| compound | space group | method | result |
|---|---|---|---|
| YBiOSe2 | No. 129 | ML-r2SCAN+rVV10 shifted to the HSE06 gap | refractive index at 589 nm (E ⊥ c) 3.46 |
| junction between Ga0.6875In0.3125P and Al0.75Ga0.25As0.625Sb0.375, coherently strained to (001)-oriented InP | - | ML-HSE06 + SOC | predicted band gap of In0.3125Ga0.6875P 1.21 eV |